Crystal	Symmetry	Method	Result
Rh3ZnV	P4/mmm	ML-r2SCAN	interband part of Im ε(ω) at a photon energy of 0.75 eV 53
AlPt2Ti5	I4/mmm	ML-r2SCAN	interband part of Im ε(ω) at a photon energy of 1.5 eV 31.4
Ni7ScZr6P6	R32	ML-r2SCAN+rVV10	interband part of Im ε(ω) at a photon energy of 0.75 eV 32.4
Bi2CaBa2	Cmc21	ML-r2SCAN+rVV10 and r2SCAN	largest shear component of the piezoelectric strain tensor 24.1 pC/N